{"compound": "orthorhombic CaIrIn2", "space_group": "Cmcm, orthorhombic", "system": "neutral Ca monovacancy", "method": "ML-r2SCAN", "change in net magnetic moment per vacancy [μB]": -0.001}
{"compound": "orthorhombic Ca2MgReN4", "space_group": "Pmn2_1, orthorhombic", "system": "neutral N monovacancy", "method": "ML-r2SCAN", "change in net magnetic moment per vacancy [μB]": 0.856}
{"compound": "SrCa9Hf2Zn8In16", "space_group": "Cm", "system": "neutral Sr vacancy", "method": "ML-r2SCAN", "change in net magnetic moment per vacancy [μB]": 0.000}
{"compound": "monoclinic Bi5CuS8", "space_group": "C2, monoclinic", "system": "neutral S monovacancy", "method": "ML-r²SCAN+rVV10", "change in net magnetic moment per vacancy [μB]": 0.002}